1. Yb2ZnGa4Ge3 (P-4): ML-r2SCAN interband ε2 (1.5 eV) 27.3
2. Zr6Ge5 (Ibam): ML-r2SCAN interband ε2 (1.5 eV) 20.6
3. Ta5Pd4Ir (P4/mmm): ML-r2SCAN interband ε2 (1.5 eV) 31.5
4. MgIrCuSi2 (I-4m2): ML-r2SCAN interband ε2 (1.5 eV) 23.4
5. Ti8Zn5CrGa10Rh4 (Pmmm): ML-r2SCAN interband ε2 (1.5 eV) 29.0
6. NaLa6Ta9GeP12 (C2/m): ML-r2SCAN interband ε2 (1.5 eV) 14.8
7. DyFe2Co9 (P4/mbm): ML-r2SCAN interband ε2 (1.5 eV) 30.2
8. Ti4NiAu3 (P4/mmm): ML-r2SCAN interband ε2 (1.5 eV) 18.1
9. CaAuGe (Pnma): ML-r2SCAN interband ε2 (1.5 eV) 14.1
10. CaSc3Rh2Si6 (R-3m): ML-r2SCAN interband ε2 (1.5 eV) 20.4
11. Ni2PdAg4 (R-3m): ML-r2SCAN interband ε2 (1.5 eV) 18.4
12. Y7ZnGa6Ni3Ir3 (Pmma): ML-r2SCAN interband ε2 (1.5 eV) 23.1
13. La3Ti2O7 (I4/mmm): ML-r2SCAN interband ε2 (1.5 eV) 4.50
14. La3Au2PdSn3 (P-62m): ML-r2SCAN interband ε2 (1.5 eV) 27.4
15. Hf5Mg2Ga47Ru16 (P63/mmc): ML-r2SCAN interband ε2 (1.5 eV) 25.2
16. AlGaNiSn2PtRh2 (Pmm2): ML-r2SCAN interband ε2 (1.5 eV) 20.1
17. Ti6CoSbMoIr (P21/c): ML-r2SCAN interband ε2 (1.5 eV) 32.8
18. W2ReFeB3 (Cmcm): ML-r2SCAN interband ε2 (1.5 eV) 37.2
19. PdSn2 (P-3m1): ML-r2SCAN interband ε2 (1.5 eV) 29.2
20. NbBeRh6 (P-6m2): ML-r2SCAN interband ε2 (1.5 eV) 38.2
21. Ca4Sc3Zr (Pmm2): ML-r2SCAN interband ε2 (1.5 eV) 19.5
22. C14 Laves phase LuRe2: ML-r2SCAN interband ε2 (1.5 eV) 39.3
23. TmCrB2Ir2Rh3 (R3m): ML-r2SCAN interband ε2 (1.5 eV) 32.2
24. PdCu4Ag (F-43m): ML-r2SCAN interband ε2 (1.5 eV) 18.7